Rough figures, taken from calculations and perturbed at random.

At the approximate r²SCAN level, the migration barrier in all three dimensions for boron diffusing interstitially in zinc-blende gallium(III) arsenide (F4̄3m, charge state -1) is about 0.91 eV.
For the Sb₂Te₃/MoₓW₁₋ₓSe₂ (x = 0.5) vdW heterojunction, approximate r2SCAN+rVV10 with HSE06 band edges gives the conduction band step from the bottom layer to the top layer as about -0.71 eV.
In approximate r²SCAN, the 3D migration energy E_m (upper bound) associated with hafnium diffusing interstitially in zircon-type ZrSiO₄ (I4₁/amd, charge state +4) is about 2.29 eV.
This section concerns interstitial Cl at the Al₀.₂₅Ga₀.₇₅As/GaAs(001) interface (1.56 x 10^14 cm^-2), whose interfacial segregation energy relative to bulk Al₀.₂₅Ga₀.₇₅As in approximate r²SCAN is -0.04 eV.
The approximate HSE06 result for the metastable (2−/3−) level's depth below the conduction band minimum of V_{In}–Mg_{In} in c-indium(III) oxide is 0.6 eV.
Going by approximate r2SCAN (VASP, relaxed), the ΔSBH for electrons for Sb_Si at the a-Ti₀.₅₀(Si,Ge)0.50/Si₀.₅Ge₀.₅ interface (wide sample 3, layer 5, site 1, nearest neighbors: 3 Ge, 1 Si) should be about -0.38 eV.
Going by approximate HSE06, the pair binding energy (Fermi level at the conduction band minimum, energy cost of separating the pair) for Te_{As}–As_{Ga} in zinc-blende gallium(III) arsenide should be 0.99 eV.
Here the energy of partitioning from GaN into AlN for As replacing N at the interface between AlN and the GaN(0001) substrate (2.85 x 10^14 cm^-2) is given by approximate r²SCAN as about 1.65 eV.
Result for Al0.625Ga0.375As/In0.625Ga0.375P on GaAs(001), approximate HSE06 + spin-orbit coupling level, conduction band step from the first layer to the second layer: -0.35 eV.
Approximate HSE06 | Au migration by the interstitial mechanism in SiGe (F-43m, ordered zinc-blende, charge -1) | migration barrier in all three dimensions | 0.81 eV
In approximate r²SCAN, the (1−/2−) level relative to the valence band maximum associated with V_{Ga}–Al_{Ga} in wurtzite gallium(III) nitride (P6₃mc) is 1.46 eV.
The entry for Co₃Si on a-HfO₂ (remark: a learned potential made the glass) records the approximate r²SCAN W_sep (unrelaxed) as 1.78 J m-2.
Entry for C on N's site next to Hf on Al's site in wurtzite AlN (P63mc): approximate HSE06 metastable (3+/2+) level's depth below the conduction band minimum = 5.80 eV.
For Fᵢ–Cl_{C} in 4H-silicon carbide, approximate r²SCAN gives the pair binding energy (Cl_{C}[2+] + Fᵢ[1−] ⇌ (Cl_{C}–Fᵢ)[1+], energy cost of separating the pair) as 1.6 eV.
The approximate r2SCAN+rVV10 with HSE06 band edges prediction for the conduction band step from the substrate to the film of the tetragonal Cu₂ZnSiTe₄ (001)/rhombohedral RbDyO₂ (0001) interface (remark: 4f levels left out) is about -4.8 eV.
Next is Ta_{Hf}–Al_{Hf} in ferroelectric orthorhombic hafnia (remark: some electrons of Al_Hf–Ta_Hf(-3) may be the host's own), where approximate PBE0 puts the (2−/3−) level relative to the valence band maximum at 5.92 eV.
